Approximate values: calculated results with some random noise added.

With the approximate DFT-r2SCAN functional, the migration barrier (along [0 0 1]) for interstitial Sb diffusion in SiO2 (silicon dioxide) (P3_221, α-quartz, q = -1) (remark: r2SCAN's barrier changed by +0.34 eV from the smaller supercell to the larger, so it may not be converged in the cell's size; The lowest form's or the saddle's largest moves, in the smaller cell and then in HSE06, add up to over 0.8 Å, so HSE06's value is less sure) works out to about 1.2 eV.
Modelling interstitial Co diffusion in La2O3 (lanthanum(III) oxide) (P-3m1, hexagonal, q = 0, unpaired electrons: 1) with approximate DFT-HSE06, one finds that the migration barrier (within the (0 0 1) plane) is 0.5 eV.
The approximate DFT-HSE06 result for the migration barrier (in all three dimensions) of interstitial Co diffusion in TiO2 (titania) (I4_1/amd, anatase, q = +3, unpaired electrons: 2) is 1.26 eV.
Approximate DFT-r2SCAN puts the migration barrier (in all three dimensions) for Au migration by the interstitial mechanism in Y3Al5O12 (Ia-3d, garnet, charge +1) at 0.51 eV.
The migration barrier (in all three dimensions) that approximate DFT-HSE06 assigns to diffusion of the Ga(B)-V(B) complex in BN (boron nitride) (F-43m, zinc-blende, q = -3) is about 3.94 eV.
For the migration barrier (in all three dimensions) for interstitial F diffusion in BeO (beryllia) (P6_3mc, wurtzite, q = +1) (remark: At the highest saddle the closed shell isn't the lowest electronic state), the approximate DFT-r2SCAN value is about 1.86 eV.
The approximate DFT-r2SCAN prediction for the migration barrier (along [1 0 -1]) of diffusion of the Zn(Ti)-V(Ti) complex in TiSi2 (titanium disilicide) (Fddd, C54) is 3.66 eV.
